Estimates for ideal, clean interfaces

Fm-3m KH(100) on P-4m2 AlInAs2(100) [zincblende (110)] was studied in ML-r2SCAN+rVV10, where its interface separation energy equals 0.5 J/m^2.
P6/mmm YCu5(11-21) on Im-3m Ta(110) was studied in ML-r2SCAN+rVV10, where its interface separation energy equals 3.6 J/m^2.
Within ML-r2SCAN+rVV10, FeNi3 (110) on Mo5Ge3 (110) is found to have an interface separation energy of 4.7 J/m^2.
Within ML-r2SCAN+rVV10, ZrB12 (110) on Sr3SiO (100) (remark: this method failed a lab check: work of separation) is found to have an interface separation energy of 2.3 J/m^2.
Fe2P-structured Pd2Si (0001) covered by Pd (001) was studied in ML-r2SCAN+rVV10 (remark: this method has passed no lab check, and failed one on pairs that react), where its work of interfacial separation per unit area equals 3.4 J/m^2.
MgF2 (110) on CdSiAs2 (101) was studied in ML-r2SCAN+rVV10, where its interface separation energy equals 0.4 J/m^2.
Within ML-r2SCAN+rVV10, La(001) on MgF2(100) (rutile structure) (remark: this method failed a lab check: a work of adhesion's change between two substrates) is found to have a work of interfacial separation per unit area of 0.5 J/m^2.
Within ML-r2SCAN+rVV10, KSmS2 (0001) on BaSe3 (101) is found to have an interface separation energy of 0.5 J/m^2.